Estimated by a model fitted to DFT

* Pt3Sn(111) on a NaTaO3(120) substrate: ML-estimated r2SCAN+rVV10 (remark: this method failed a lab check: a work of adhesion's change between two substrates) work of separation 0.9 J/m2
* Pt(111) on ZrSiO4(100) (zircon structure): ML-estimated r2SCAN+rVV10 (remark: this method failed a lab check: a work of adhesion's change between two substrates) work of separation 1 J/m2